ML estimates for real and hypothetical materials:

MoP/6H-SiC (000-1) interface; ML-r2SCAN; areal energy density of the interface: 1.64 J m⁻²
Ni2P5O16 (P2/c, #13); ML-r²SCAN+U+rVV10; enthalpy of formation: -1.93 eV per atom
La2IrPd3Ga4 (Pm, #6); ML-r2SCAN; plasma energy ħω_p: 3.76 eV
Y5Ge3 on 3C-SiC(110); ML-r²SCAN with HSE06 band edges (remark: this method failed a lab check); n-type SBH: 0.58 eV
(011)-oriented BaZnSi3O8 surface (P-1, #2), from the bulk band edges; ML-r2SCAN; E_vac − E_VBM: 7.13 eV
Hf3Zr2As2 (C2/m, #12); ML-r2SCAN; enthalpy of formation: -0.76 eV per atom
amorphous Ge0.31Te0.28Se0.25Sb0.16; ML-r²SCAN+rVV10 (remark: a learned potential made the glass); Young's modulus of elasticity: 24.9 GPa
amorphous Ta0.82Al0.18Ox; ML-r2SCAN (remark: a learned potential made the glass); ε(0): 15.7
cubic RhSi (111)/wurtzite-derived Mg2PN3 (100) Schottky contact; ML-r²SCAN+rVV10 with HSE06 band edges (remark: this method failed a lab check); n-type SBH: 3.08 eV
V3Pd/GaAs (110) interface; ML-r²SCAN with HSE06 band edges (remark: this method failed a lab check); n-type SBH: 0.54 eV
amorphous Si0.77Al0.14P0.09Ox; ML-r²SCAN+rVV10 (remark: a learned potential made the glass); Young's modulus of elasticity: 68 GPa
P-62m Pd2Si(0001) on R-3c AlF3(01-12); ML-r²SCAN+rVV10 (remark: this method failed a lab check); work of separation (WoS): 0.35 J m⁻²